Rough figures, taken from calculations and perturbed at random.

Checked the approximate r²SCAN+rVV10 unrelaxed work of separation for 1L-MoS2 in contact with antimony (01-12) and got 0.20 J/m².
Approximate r2SCAN meta-GGA | Cd3Rh on amorphous HfO2 (remark: a learned potential made the glass) | unrelaxed work of separation | 0.65 J/m²
As for 1L-BiOI in contact with nickel ditelluride, the unrelaxed work of separation with approximate r²SCAN+rVV10 comes out at 0.2 J/m².
Approximate r2SCAN meta-GGA unrelaxed work of separation for crystalline Zr3NbC4 on amorphous Al2O3 with 4.5 O/nm² between them (remark: a learned potential made the glass): 2.82 J/m².
